Estimated by a model fitted to DFT

| Formula | Theory | Remark | Work of separation per unit area [J/m2] |
|---|---|---|---|
| Fm-3m La(110) on R-3m CdCN2(11-20) | estimated r²SCAN+rVV10 | this method failed a lab check: work of separation | 1.74 |
| rhombohedral RbSmS$_2$(11-20) covered by TaN(10-11) (P-62m) | estimated r²SCAN+rVV10 | this method failed a lab check: work of separation | 1.43 |